# Learned estimates of DFT results for materials that may not exist (not simulated directly)

[ML-r2SCAN] orthorhombic Ca5SiO4(TaO4)2 (#19): hole effective mass = 16.0 m_0
[ML-r2SCAN] monoclinic CuV2O6 (#12) (remark: without LO-TO splitting): highest-frequency Γ mode without LO–TO splitting = 934 cm⁻¹
[ML-r²SCAN with HSE06 band edges] Ru/N-terminated diamond(001) (remark: this method failed a lab check): barrier height ΦBn = 3.16 eV
[ML-r2SCAN] technetium in aluminum at 400 K: grain boundary segregation free energy = -0.29 eV